Q: What does ML-DFT-r2SCAN give for Ac4Be3O9 (space group I213)?
A: The electron Frohlich coupling is 2.6.

Q: What does ML-r²SCAN+rVV10 with HSE06 band edges give for Fm-3m PbS (110)/Pm-3m KHgF3 (100)?
A: The conduction offset (film less substrate) is 0.2 eV.

Task: estimate the ML-DFT-r2SCAN result for Si8SnGeH4 (space group P-1).
Answer: electron mass (along c) 0.7 m_e

Q: What does ML-r²SCAN+U give for SrCo(SeO3)2 (space group No. 62) (at 300 kelvin)?
A: The lattice thermal conductivity in 100 nm grains is 1.3 W/(m K).

Q: What does ML-DFT-r2SCAN give for MgB2C2 (space group No. 58) (at 300 kelvin)?
A: The median speed (heat carriers) is 7.0 km/s.

Task: estimate the ML-r²SCAN+U result for the (111) surface of Sr2CrPaO6 (space group Fm-3m).
Answer: estimated gap at face 1.4 eV

Q: What does ML-r²SCAN+rVV10 give for PdSc2Te2 (space group P-3m1)?
A: The transverse sound speed is 1.8 km/s.

Task: estimate the ML-DFT-r2SCAN result for Al3PdAg (space group No. 107).
Answer: resistivity times mean free path along worst axis 17 ×10⁻¹⁶ Ω m²

Task: estimate the ML-DFT-PBEsol result for Sr3Ca5ScZn2Ir (space group No. 25).
Answer: size of the spin polarisation at Fermi level 5 %

Task: estimate the ML-DFT-r2SCAN result for Sc3Au9Zn2 (space group Immm).
Answer: mean interband ε2 from 800 to 2500 nm 46

Task: estimate the ML-DFT-r2SCAN result for BiPtSnO6 (space group P42nm).
Answer: cohesive energy 4.3 eV/atom

Task: estimate the ML-r²SCAN+SOC result for MgSr2Se3 (space group No. 164).
Answer: conduction spin splitting 0 meV